* Au₄Mg₂LaCa (P4/mmm): ML-DFT (r2SCAN) reflectance at 650 nm 77.1 %
* Y3MgCu4 (R-3m): ML-DFT (r2SCAN) reflectance at 650 nm 59.7 %
* Ir₂In₃Si₄ (C2/m): ML-DFT (r2SCAN) reflectance at 650 nm 52.9 %
* PdNi₃Sc₂Ge₄ (P4̄m2): ML-DFT (r2SCAN) reflectance at 650 nm 52.3 %
* Ti6NbSn2BN5 (P3m1): ML-DFT (r2SCAN) reflectance at 650 nm 56.5 %
* Pu₂PN₂ (P3̄m1): ML-DFT (r2SCAN) reflectance at 650 nm 37.0 %
* Cu4MgNb3O12 (Cm): ML-DFT (r2SCAN) reflectance at 650 nm 18.9 %
* Co₂Sr₂As₂N (C2/m): ML-DFT (r2SCAN) reflectance at 650 nm 43.8 %
* Pd₈Mg₃Sc (P3m1): ML-DFT (r2SCAN) reflectance at 650 nm 62.3 %
* CuPt₂Ca₅ (I4/mcm): ML-DFT (r2SCAN) reflectance at 650 nm 60.1 %
* AuCuNi₃ (Pmma): ML-DFT (r2SCAN) reflectance at 650 nm 67.0 %
* Pd₄In₅Ge₆ (Immm): ML-DFT (r2SCAN) reflectance at 650 nm 69.8 %